Task: estimate the ML-r2SCAN+rVV10 result for rhombohedral La7Zn5Cu4Bi7Pt7 (No. 166).
Answer: real part of the dielectric function at 633 nm 5.7

Task: estimate the ML-DFT-r2SCAN result for cubic Mo6Mg23Ge (No. 225).
Answer: real part of the dielectric function at 633 nm -2.3

Task: estimate the ML-DFT-r2SCAN result for rhombohedral YCu4P2 (No. 166).
Answer: real part of the dielectric function at 633 nm 7.6

Q: What does ML-DFT-r2SCAN give for ZrCuSi2 (Immm)?
A: The real part of the dielectric function at 633 nm is 5.7.

Q: What does ML-DFT-r2SCAN give for tetragonal NbPtGe (No. 129)?
A: The real part of the dielectric function at 633 nm is 7.5.

Task: estimate the ML-DFT-r2SCAN result for CaAu2In (P63/mmc).
Answer: real part of the dielectric function at 633 nm -10.9

Task: estimate the ML-DFT-r2SCAN result for tetragonal Ti6In3Pd27Rh2W (No. 123).
Answer: real part of the dielectric function at 633 nm -2.6

Q: What does ML-DFT-r2SCAN give for orthorhombic Ti3SbN (No. 63)?
A: The real part of the dielectric function at 633 nm is -0.8.

Q: What does ML-DFT-r2SCAN give for Ca6Mg4Ni2Ag13 (Pmc21)?
A: The real part of the dielectric function at 633 nm is -13.2.

Task: estimate the ML-DFT-r2SCAN result for tetragonal Tm2AuAl (No. 123).
Answer: real part of the dielectric function at 633 nm -2.4

Task: estimate the ML-DFT-r2SCAN result for monoclinic BaNiGa (No. 14).
Answer: real part of the dielectric function at 633 nm -0.9

Q: What does ML-DFT-r2SCAN give for orthorhombic Pd3NiAl (No. 63)?
A: The real part of the dielectric function at 633 nm is -8.8.